A fitted model's guesses for known or invented materials

[ML-r²SCAN with hybrid band edges] a-Dy0.8Hf0.2O1.6/AlGaAs2 stack (remark: a learned potential made the glass; this method failed a lab check; 4f levels left out): conduction-edge offset (Dy0.8Hf0.2O1.6 relative to AlGaAs2) = 1.2 eV
[ML-r²SCAN+rVV10] Ba2ZnAs2 (Ibam), As and Zn on each other's sites, charge: 0: close anti-site pair energy = 3.1 eV
[ML-HSE06 with spin-orbit coupling] SrCaSi2O6 (Pm, No. 6): estimated band-gap energy = 6.2 eV
[ML-r²SCAN] Sn3Mo on amorphous HfO2 (remark: a learned potential made the glass; this method failed a lab check): metal gate effective work function = 4.2 eV
[ML-r²SCAN] AsAu3SeO7 (I4/mmm, No. 139), (112) surface: surface energy = 0.2 J/m^2
[ML-r²SCAN, quasi-harmonic to first order] CSi3O8 (Immm, No. 71): direction-averaged linear expansion coefficient αL(300 K) computed with the r2SCAN functional = 4 10⁻⁶/K
[ML-r²SCAN] Mn10Co7SiB7 (Cm, No. 8): resistivity ρ at 300 K = 89 uOhm cm
[ML-r²SCAN+rVV10 with HSE06 band edges] monolayer arsenene/Re(10-10) (remark: this method failed a lab check): electron injection barrier = 1.0 eV
[ML-r²SCAN] Ca4Au3F17 (P1, No. 1): me* = 7 mₑ
[ML-r²SCAN+rVV10] TlBaBiTeO6 (P4/nmm): me* = 0.4 mₑ
[ML-r²SCAN] CsAlAs2Se5 (P1, No. 1) (remark: without LO-TO splitting): highest phonon wavenumber at q = 0 (without LO–TO splitting) = 389 cm^-1
[ML-r²SCAN+rVV10] K2LaPaTe4 (Amm2, No. 38): estimated band-gap energy = 0.0 eV
[an ML model of the study of adsorption in HSE06 (starting from r²SCAN's structures)] CaAl2CdO5 (Pna2_1, No. 33), (110) surface: hybrid-DFT (HSE06) adsorption energy for *H = -0.3 eV
[ML-r²SCAN] c-BN(110)/VP interface: interfacial energy γ = 3.9 J/m^2
[ML-r²SCAN+rVV10] CoSi2(111) covered by Nb3B2(100) (remark: this method failed a lab check): ideal work of separation (W_sep) = 4.1 J/m^2
[ML-r²SCAN+rVV10] melt-quenched amorphous gallium-phosphorus-tellurium (86 at.% Ga, 3 at.% P and 11 at.% Te) (remark: a learned potential made the glass): formation energy = 0.1 eV per atom